{"formula": "interface of In0.5625Al0.375Ga0.0625As with In0.125Al0.25Ga0.625As0.0625P0.0625Sb0.875 on InP(110)", "xc": "ML-HSE06+SOC", "remark": "this method failed a lab check", "E_c(In0.125Al0.25Ga0.625As0.0625P0.0625Sb0.875) - E_c(In0.5625Al0.375Ga0.0625As) [eV]": 0.40}
{"formula": "cubic TbMgFe4", "sg": "F-43m", "xc": "ML-r2SCAN", "remark": "4f levels left out", "estimated energy band gap [eV]": 0.00}
{"formula": "LuFe2O4I", "sg": "Pmc21", "case": "at 300 K", "xc": "ML-r2SCAN", "κ_lat without phonon-isotope scattering [W/m·K]": 4.1}
{"formula": "CaOF", "sg": "C2/m", "case": "(001) surface, from the bulk band edges", "xc": "ML-HSE06", "ionisation energy [eV]": 6.34}
{"formula": "monoclinic BaYAlTe2Se2", "sg": "P21/m", "xc": "ML-DD-r2SCANH with spin-orbit coupling", "estimated energy band gap [eV]": 2.18}
{"formula": "tetragonal NaIn4AlSe8", "sg": "P-42m", "case": "300 K", "xc": "ML-r2SCAN+rVV10", "κ_lat without phonon-isotope scattering [W/m·K]": 2.03}
{"formula": "monoclinic Na3Mg2US6", "sg": "C2/c", "xc": "ML-r2SCAN, quasi-harmonic to first order", "α_V/3 at room temperature (r2SCAN) [10⁻⁶/K]": 20.4}
{"formula": "tetragonal NiAl2Se4", "sg": "P4122", "case": "300 K", "xc": "ML-r2SCAN", "κ_lat without phonon-isotope scattering [W/m·K]": 9.0}
{"formula": "monoclinic MnCe2Se4", "sg": "Pc, no. 7", "case": "Se antisite on the Ce site", "xc": "ML-HSE06", "remark": "further charges may be stable", "(+/0) charge transition level above the VBM [eV]": 0.39}
{"formula": "ZrO2(001) [P42/nmc]/La2Sn2O7(100) [Fd-3m] heterointerface", "xc": "ML-r2SCAN+rVV10 with HSE06 band edges", "E_v(ZrO2) - E_v(La2Sn2O7) [eV]": -0.38}
{"formula": "rhombohedral Ca8Hf2Ru3WO24", "sg": "R-3m", "xc": "ML-HSE06", "estimated energy band gap [eV]": 0.04}
{"formula": "film of Hf(0001) on Li3PO4(010)", "xc": "ML-r2SCAN+rVV10 with HSE06 band edges", "n-type Schottky barrier [eV]": 3.13}
{"formula": "a-Al0.59Si0.26B0.15O0.652N0.652", "xc": "ML-r2SCAN+rVV10", "remark": "a learned potential made the glass", "mass density (ρ) [g/cc]": 2.91}
{"formula": "trigonal H13C13N5O15", "sg": "P-31m", "xc": "ML-G0W0@HSE06 with spin-orbit coupling", "estimated energy band gap [eV]": 4.97}
{"formula": "CaGeWO6", "sg": "Pna21", "case": "(010) surface", "xc": "an ML model of the study of adsorption in HSE06+D4 (starting from r2SCAN's structures)", "E_ads of CH3 (HSE06+D4) [eV]": 0.79}
{"formula": "a-B35C8N36H21 (at.%, 2.038 g/cc)", "xc": "ML-r2SCAN+rVV10", "remark": "a learned potential made the glass", "ΔE_f [eV per atom]": -0.66}
{"formula": "cubic Mg6ZrS8", "sg": "Fm-3m", "case": "neutral v_S, S-rich regime", "xc": "ML-r2SCAN", "formation energy E_f [eV]": 4.48}
{"formula": "monoclinic CaBe2S3", "sg": "Cc", "case": "(0 1 0) slab", "xc": "ML-r2SCAN", "ionisation energy [eV]": 5.71}
{"formula": "TiN(100)/1L SnSe", "xc": "ML-r2SCAN+rVV10 with HSE06 band edges", "remark": "this method failed a lab check", "n-type Schottky barrier [eV]": 0.09}
{"formula": "triclinic Ag2Ni3(P2O7)2", "sg": "P-1", "case": "(0 0 1) slab, from the bulk band edges", "xc": "ML-r2SCAN+U", "ionisation energy [eV]": 6.51}
{"formula": "orthorhombic SrZnNiO3", "sg": "Amm2", "xc": "ML-r2SCAN+U and HSE06", "low-frequency dielectric constant": 11.8}
{"formula": "triclinic BaCa6AgSb3P2", "sg": "P-1", "xc": "ML-r2SCAN", "mean linear CTE at room temperature [10⁻⁶/K]": 14.5}
{"formula": "triclinic SrGeB2O6", "sg": "P1", "xc": "ML-r2SCAN", "remark": "without LO-TO splitting", "maximum zone-center phonon frequency (no LO-TO splitting) [cm-1]": 1270}
{"formula": "LiBr(100) [Fm-3m]/MoS2(0001) [P63/mmc] heterointerface", "xc": "ML-r2SCAN+rVV10 with HSE06 band edges", "E_v(LiBr) - E_v(MoS2) [eV]": -1.38}